Ta4AlC3 in P63/mmc, neutral C vacancy defect, C-rich / ML-r2SCAN / net magnetic moment change Δμ 0.0 Bohr magnetons
ScWAs3 in P21/m, neutral W vacancy defect, W-rich / ML-r2SCAN / net magnetic moment change Δμ 0.0 Bohr magnetons